Estimates for ideal, clean interfaces

With ML-predicted r2SCAN+rVV10, we obtain for bcc Li(100)/orthorhombic Pd3B(110) a work of separation of 2.69 J/m².

With ML-predicted r2SCAN+rVV10, we obtain for tetragonal NbAs(101)/MAX-phase Ti2AlN(0001) a work of separation of 3.9 J/m².

Calculations on cubic GaSb(111)A/cubic Mg2Ge(111) with ML-predicted r2SCAN+rVV10 yield a work of separation of 0.99 J/m².

With ML-predicted r2SCAN+rVV10, we obtain for orthorhombic RuB2(100)/monoclinic Pd5B2(100) a work of separation of 3.41 J/m².